Surrogate-model predictions

PrOCl(001) with a MnPt(101) overlayer was studied in ML-r2SCAN+rVV10 (remark: this method failed a lab check: work of separation), where its W<sub>sep</sub> equals 0.5 J/m^2. Within ML-r2SCAN+rVV10, KNbO<sub>3</sub>(100) with a RuSe<sub>2</sub>(100) overlayer is found to have a W<sub>sep</sub> of 0.4 J/m^2. Within ML-r2SCAN+rVV10, Na<sub>2</sub>O(110) with a hexagonal GaN(11-20) overlayer is found to have a W<sub>sep</sub> of 1.1 J/m^2. BaMg<sub>2</sub>P<sub>2</sub>(0001) with a RuO<sub>2</sub>(100) overlayer was studied in ML-r2SCAN+rVV10 (remark: this method failed a lab check: work of separation), where its W<sub>sep</sub> equals 1.4 J/m^2. Within ML-r2SCAN+rVV10, CaCrO<sub>4</sub>(100) with an ε-GaSe(0001) overlayer is found to have a W<sub>sep</sub> of 0.3 J/m^2. Within ML-r2SCAN+rVV10, PdSi(011) with a fcc Co(110) overlayer is found to have a W<sub>sep</sub> of 3.6 J/m^2. Within ML-r2SCAN+rVV10, hexagonal ZnS(0001)A with a GaAs(111)B overlayer is found to have a W<sub>sep</sub> of 2.1 J/m^2. Within ML-r2SCAN+rVV10, Fm-3m KBr(100) on Pbcm TlF(100) is found to have a W<sub>sep</sub> of 0.2 J/m^2. C2/m MgV2O6(001) on C2/c GdNbO4(010) was studied in ML-r2SCAN+rVV10, where its W<sub>sep</sub> equals 0.7 J/m^2. AlB<sub>2</sub>(10-11) with a LaSe(100) overlayer was studied in ML-r2SCAN+rVV10, where its W<sub>sep</sub> equals 1.9 J/m^2. P-6m2 MoC(11-20) on Pm-3m YZn(110) was studied in ML-r2SCAN+rVV10, where its W<sub>sep</sub> equals 3.8 J/m^2. YIr<sub>2</sub>(111) with an InTe(111) overlayer was studied in ML-r2SCAN+rVV10, where its W<sub>sep</sub> equals 2.3 J/m^2. Cr<sub>3</sub>C<sub>2</sub>(001) with a Pd<sub>7</sub>Se<sub>2</sub>(001) overlayer was studied in ML-r2SCAN+rVV10, where its W<sub>sep</sub> equals 3.7 J/m^2. Within ML-r2SCAN+rVV10, LuMg(111) with an α-W(100) overlayer is found to have a W<sub>sep</sub> of 3.9 J/m^2. Within ML-r2SCAN+rVV10, Pt(111) in contact with TaN-terminated tungsten carbide-type TaN(10−11) (remark: this method has passed no lab check, and failed one on pairs that react) is found to have a W<sub>sep</sub> of 3.7 J/m^2. Within ML-r2SCAN+rVV10, MgTe(10-10) with a SrWO<sub>4</sub>(112) overlayer is found to have a W<sub>sep</sub> of 0.9 J/m^2. Within ML-r2SCAN+rVV10, YbIn(100) with a TaNi<sub>2</sub>(110) overlayer is found to have a W<sub>sep</sub> of 3.1 J/m^2. Within ML-r2SCAN+rVV10, CoSn(10-10) with an Ag(110) overlayer is found to have a W<sub>sep</sub> of 2.6 J/m^2. AgMg(110) in contact with La<sub>2</sub>SiO<sub>5</sub>(100) was studied in ML-r2SCAN+rVV10 (remark: this method failed a lab check: a work of adhesion's change between two substrates), where its W<sub>sep</sub> equals 1 J/m^2. Within ML-r2SCAN+rVV10, Cmcm ScGe(001) on Pmn21 Cu3PSe4(010) (remark: this method failed a lab check: work of separation) is found to have a W<sub>sep</sub> of 1.5 J/m^2. Within ML-r2SCAN+rVV10, AlAs(111)B with a NiGe(101) overlayer (remark: this method failed a lab check: work of separation) is found to have a W<sub>sep</sub> of 1.8 J/m^2. Within ML-r2SCAN+rVV10, Sb(0001) in contact with Y<sub>2</sub>Si<sub>2</sub>O<sub>7</sub>(110) (remark: this method failed a lab check: a work of adhesion's change between two substrates) is found to have a W<sub>sep</sub> of 0.3 J/m^2. Fm-3m Ca(100) on P4132 Nb3Al2C(110) was studied in ML-r2SCAN+rVV10, where its W<sub>sep</sub> equals 2.1 J/m^2. I-42d CuAlS2(101) on Pnma GeSe(001) was studied in ML-r2SCAN+rVV10, where its W<sub>sep</sub> equals 0.4 J/m^2.